Machine-learning estimates, not calculations

Fd-3m ZnAl2S4(111) on P-3m1 La2O2S(0001) was studied in ML-predicted r²SCAN+rVV10, where its ideal work of separation equals 1.33 J m⁻². P63/m Ti3Se4(10-10) on I4/mmm TiAl3(101) was studied in ML-predicted r²SCAN+rVV10, where its ideal work of separation equals 1.81 J m⁻². the ZrC(100)/InGaO3(0001) interface was studied in ML-predicted r²SCAN+rVV10 (remark: this method failed a lab check: work of separation), where its ideal work of separation equals 1.56 J m⁻². the MgGeP2(001)/CaI2(0001) interface was studied in ML-predicted r²SCAN+rVV10, where its ideal work of separation equals 0.19 J m⁻².